BiSc$_2$RuO$_8$ (bismuth scandium ruthenium oxide) (Cmmm); ML-r²SCAN (remark: without LO-TO splitting); highest zone-center phonon: 752 cm-1
BaCr2As2 (I4/mmm), (112) surface; ML-r²SCAN; surface energy: 0.80 J/m2
ZrPt$_3$/ZnS(001) contact; ML-r2SCAN with HSE06 band edges (remark: this method failed a lab check); electron barrier: 1.26 eV
SrCd2As6Cl6 (R-3m); ML-r²SCAN; shear modulus: 10.9 GPa
GdTaTe3O10 (Pmmn); ML-r2SCANh; formation energy: -2.04 eV/atom
As$_2$S$_3$(010) (P2$_1$/c)/BaWO$_4$(001) (I4$_1$/a); ML-r2SCAN+rVV10 (remark: this method failed a lab check); work of separation: 0.32 J/m²
Li$_2$ZnMoO$_6$ (lithium zinc molybdenum oxide) (R3); ML-r2SCAN+rVV10; shear modulus: 42.7 GPa
K$_2$Co$_2$MnO$_6$ (potassium cobalt manganese oxide) (C2/m); ML-r2SCAN+U; hole mass: 5.4 m_e
Sc$_4$MgMn$_3$O$_{12}$ (scandium magnesium manganese oxide) (P-1); ML-r2SCAN+U; hole mass: 2.85 m_e
PaMg$_2$SbO$_6$ (Cmcm); ML-HSE; electronic permittivity: 3.91
Fm-3m SrS(100) on Pnma CaZrO3(010); ML-r2SCAN+rVV10 (remark: this method failed a lab check); work of separation: 1.42 J/m²
HfO$_2$(001) (P4$_2$/nmc) on a CaMg$_2$As$_2$(10-11) (P-3m1) substrate; ML-r2SCAN+rVV10 with HSE06 band edges; valence offset (film less substrate): -4.62 eV
Mg3HgSe4 (P-43m); ML-r²SCAN; electronic permittivity by r2SCAN: 5.29
Yb-Cu-Zn compound YbCuZn$_2$ (Cmcm), (011)-oriented surface; ML-r²SCAN; work function: 3.44 eV
Tl(0001) on Al-ended Ti2AlN(0001) (211 MAX structure); ML-r2SCAN+rVV10 (remark: this method failed a lab check); work of separation: 1.26 J/m²
TmCrO3 (Pnma); ML-r2SCAN+U; electron effective mass: 1.47 m_e
Re3Mn on amorphous HfO2; ML-r²SCAN (remark: a learned potential made the glass; this method failed a lab check); effective work function: 4.05 eV
Ca3Tl5PbICl12 (Cc); ML-HSE; estimated band gap: 4.26 eV
Fm-3m LiH(100) on P-3m1 Sc2C(0001); ML-r2SCAN+rVV10 (remark: this method failed a lab check); work of separation: 1.35 J/m²
LaScO$_3$(100) with a Ni(001) overlayer; ML-r2SCAN+rVV10 with HSE06 band edges; electron barrier: 2.27 eV
AsNb3O9 (C2/c); ML-r²SCAN; estimated band gap: 2.73 eV
K$_2$Mg$_2$Be$_3$F$_{12}$ (potassium magnesium beryllium fluoride) (P2$_1$3); ML-r2SCAN+D4; formation energy: -3.61 eV/atom
GaSe (gallium selenide) (R3m), point defect $\mathrm{S_{Se}}$, in the growth that favours it most; ML-r2SCAN+rVV10 with HSE06 band edges (remark: further charges may be stable); formation energy with Fermi level in mid gap: 0.09 eV
SrLaTiMoO$_6$ (Pc); ML-HSE; estimated band gap: 1.56 eV